- MgIn on AlN(000-1): ML-r2SCAN with HSE06 band edges (remark: this method failed a lab check) electron barrier 1.83 eV
- VRh on CdSe(10-10): ML-r2SCAN with HSE06 band edges (remark: this method failed a lab check) electron barrier -0.09 eV
- ScGa2/β-Ga2O3(-201) contact: ML-r2SCAN with HSE06 band edges (remark: this method failed a lab check) electron barrier -0.25 eV
- α-FeSi2/InAlAs2(001) contact: ML-r2SCAN with HSE06 band edges (remark: this method failed a lab check) electron barrier 0.60 eV
- YGa2/Ga2AsP(110) contact: ML-r2SCAN with HSE06 band edges (remark: this method failed a lab check) electron barrier 0.96 eV
- TaPt3/CdS(0001) contact: ML-r2SCAN with HSE06 band edges (remark: this method failed a lab check) electron barrier 0.10 eV
- ZrRuSi/InAlP2(001) contact: ML-r2SCAN with HSE06 band edges (remark: this method failed a lab check) electron barrier 1.03 eV
- Nb3Sn/AlGaN2(000-1) contact: ML-r2SCAN with HSE06 band edges (remark: this method failed a lab check) electron barrier 1.73 eV
- ScAg/β-Ga2O3(100) contact: ML-r2SCAN with HSE06 band edges (remark: this method failed a lab check) electron barrier 0.02 eV
- RhSb on ZnSe(110): ML-r2SCAN with HSE06 band edges (remark: this method failed a lab check) electron barrier 1.23 eV
- Hf2Ga/α-Ga2O3(0001) contact: ML-r2SCAN with HSE06 band edges (remark: this method failed a lab check) electron barrier -0.06 eV
- YZn on InAlAs2(001): ML-r2SCAN with HSE06 band edges (remark: this method failed a lab check) electron barrier 0.20 eV
- CrSi/GaAs(100) contact: ML-r2SCAN with HSE06 band edges (remark: this method failed a lab check) electron barrier 0.65 eV
- Zr2Cu/6H-SiC(000-1) contact: ML-r2SCAN with HSE06 band edges (remark: this method failed a lab check) electron barrier 1.03 eV
- Rh/ZnO(000-1) contact: ML-r2SCAN with HSE06 band edges (remark: this method failed a lab check) electron barrier 0.18 eV
- RuGa/AlSb(110) contact: ML-r2SCAN with HSE06 band edges (remark: this method failed a lab check) electron barrier 1.02 eV
- ZrRh3/ZnO(000-1) contact: ML-r2SCAN with HSE06 band edges (remark: this method failed a lab check) electron barrier 0.01 eV
- Y3Si5/3C-SiC(110) contact: ML-r2SCAN with HSE06 band edges (remark: this method failed a lab check) electron barrier 0.50 eV
- V2B3/GaN(000-1) contact: ML-r2SCAN with HSE06 band edges (remark: this method failed a lab check) electron barrier 0.58 eV
- AuGa2/SiGe(100) contact: ML-r2SCAN with HSE06 band edges (remark: this method failed a lab check) electron barrier 0.83 eV
- V3Ir/6H-SiC(000-1) contact: ML-r2SCAN with HSE06 band edges (remark: this method failed a lab check) electron barrier 1.21 eV
- Zr6FeAl2/Ge(111) contact: ML-r2SCAN with HSE06 band edges (remark: this method failed a lab check) electron barrier 0.47 eV
- Sc5Si3/Si(100) contact, with interfacial Sn: ML-r2SCAN with HSE06 band edges (remark: this method failed a lab check) electron barrier 0.19 eV
- Ba on α-Ga2O3(0001): ML-r2SCAN with HSE06 band edges (remark: this method failed a lab check) electron barrier -0.03 eV
- NbNi3/Si(110) contact, with interfacial Zn: ML-r2SCAN with HSE06 band edges (remark: this method failed a lab check) electron barrier 0.54 eV
- TiB/AlN(000-1) contact: ML-r2SCAN with HSE06 band edges (remark: this method failed a lab check) electron barrier 1.01 eV
- Pd2B/Ge(100) contact: ML-r2SCAN with HSE06 band edges (remark: this method failed a lab check) electron barrier 0.60 eV
- BaSi on SiGe(001): ML-r2SCAN with HSE06 band edges (remark: this method failed a lab check) electron barrier 0.59 eV
- Gd3Si5 on AlN(000-1): ML-r2SCAN with HSE06 band edges (remark: this method failed a lab check; 4f levels left out) electron barrier 2.46 eV
- MgAu/BP(110) contact: ML-r2SCAN with HSE06 band edges (remark: this method failed a lab check) electron barrier 1.42 eV
- TiSi2/O-terminated diamond(100) contact: ML-r2SCAN with HSE06 band edges (remark: this method failed a lab check) electron barrier 3.09 eV
- RhSi/AlGaN2(0001) contact: ML-r2SCAN with HSE06 band edges (remark: this method failed a lab check) electron barrier 1.55 eV